amorphous S62Sb17Se11Ag10; ML-r²SCAN with HSE06's shift (remark: a learned potential made the glass; this method failed a lab check); estimated Tauc gap 1.34 eV
amorphous Hf65Mo22Nb13 oxide; ML-r²SCAN with HSE06's shift (remark: a learned potential made the glass; this method failed a lab check); estimated Tauc gap 3.97 eV
amorphous Si58Ca42 oxynitride with 6% N; ML-r²SCAN with HSE06's shift (remark: a learned potential made the glass; this method failed a lab check); estimated Tauc gap 6.02 eV
non-crystalline (B$_2$O$_3$)$_{0.415}$(SiO$_2$)$_{0.43}$(Al$_2$O$_3$)$_{0.067}$(CaO)$_{0.089}$; ML-r²SCAN with HSE06's shift (remark: a learned potential made the glass; this method failed a lab check); estimated Tauc gap 7.52 eV
non-crystalline Al$_{0.37}$Si$_{0.35}$B$_{0.28}$O$_{0.2}$N$_{0.98}$; ML-r²SCAN with HSE06's shift (remark: a learned potential made the glass; this method failed a lab check); estimated Tauc gap 4.49 eV
amorphous Zr71Te29 oxide; ML-r²SCAN with HSE06's shift (remark: a learned potential made the glass; this method failed a lab check); estimated Tauc gap 4.10 eV
non-crystalline (Bi$_2$O$_3$)$_{0.4}$(Ta$_2$O$_5$)$_{0.339}$(TiO$_2$)$_{0.261}$; ML-r²SCAN with HSE06's shift (remark: a learned potential made the glass; this method failed a lab check); estimated Tauc gap 3.91 eV
amorphous Al75Si21Sr4 oxide; ML-r²SCAN with HSE06's shift (remark: a learned potential made the glass; this method failed a lab check); estimated Tauc gap 5.84 eV
amorphous Co63Si21Nb16 oxide; ML-r²SCAN with HSE06's shift (remark: a learned potential made the glass; this method failed a lab check); estimated Tauc gap 4.10 eV
non-crystalline Sr$_{0.62}$Sc$_{0.21}$Ti$_{0.17}$O$_{0.51}$N$_{0.51}$; ML-r²SCAN with HSE06's shift (remark: a learned potential made the glass; this method failed a lab check); estimated Tauc gap 2.89 eV
amorphous Al91B9 oxide; ML-r²SCAN with HSE06's shift (remark: a learned potential made the glass; this method failed a lab check); estimated Tauc gap 5.69 eV
non-crystalline (SiO$_2$)$_{0.555}$(P$_2$O$_5$)$_{0.156}$(HfO$_2$)$_{0.289}$; ML-r²SCAN with HSE06's shift (remark: a learned potential made the glass; this method failed a lab check); estimated Tauc gap 6.48 eV
amorphous Te78W22 oxide; ML-r²SCAN with HSE06's shift (remark: a learned potential made the glass; this method failed a lab check); estimated Tauc gap 3.52 eV
amorphous Al85Hf15 oxynitride with 7% N; ML-r²SCAN with HSE06's shift (remark: a learned potential made the glass; this method failed a lab check); estimated Tauc gap 5.35 eV
non-crystalline (La$_2$O$_3$)$_{0.524}$(Ta$_2$O$_5$)$_{0.381}$(HfO$_2$)$_{0.095}$; ML-r²SCAN with HSE06's shift (remark: a learned potential made the glass; this method failed a lab check); estimated Tauc gap 5.13 eV
amorphous Ga36Ge14As6P44; ML-r²SCAN with HSE06's shift (remark: a learned potential made the glass; this method failed a lab check); estimated Tauc gap 1.67 eV
non-crystalline (TiO$_2$)$_{0.81}$(Al$_2$O$_3$)$_{0.113}$(Ta$_2$O$_5$)$_{0.077}$; ML-r²SCAN with HSE06's shift (remark: a learned potential made the glass; this method failed a lab check); estimated Tauc gap 4.12 eV
non-crystalline MgO–Y$_2$O$_3$–HfO$_2$ (93.8 mol% MgO, 3.1 mol% Y$_2$O$_3$, 3.1 mol% HfO$_2$); ML-r²SCAN with HSE06's shift (remark: a learned potential made the glass; this method failed a lab check); estimated Tauc gap 4.47 eV
amorphous La79Al13Zr8 oxide; ML-r²SCAN with HSE06's shift (remark: a learned potential made the glass; this method failed a lab check); estimated Tauc gap 5.10 eV
amorphous Ge19Sb9Se72; ML-r²SCAN with HSE06's shift (remark: a learned potential made the glass; this method failed a lab check); estimated Tauc gap 1.66 eV
non-crystalline P$_{0.92}$Al$_{0.08}$O$_{2.24}$N$_{0.12}$; ML-r²SCAN with HSE06's shift (remark: a learned potential made the glass; this method failed a lab check); estimated Tauc gap 7.03 eV
non-crystalline (HfO$_2$)$_{0.443}$(Lu$_2$O$_3$)$_{0.136}$(ZrO$_2$)$_{0.227}$(GeO$_2$)$_{0.193}$; ML-r²SCAN with HSE06's shift (remark: a learned potential made the glass; this method failed a lab check); estimated Tauc gap 5.28 eV
amorphous Ge33Te49Se18; ML-r²SCAN with HSE06's shift (remark: a learned potential made the glass; this method failed a lab check); estimated Tauc gap 0.66 eV
non-crystalline (TiO$_2$)$_{0.428}$(ZrO$_2$)$_{0.416}$(Al$_2$O$_3$)$_{0.156}$; ML-r²SCAN with HSE06's shift (remark: a learned potential made the glass; this method failed a lab check); estimated Tauc gap 4.31 eV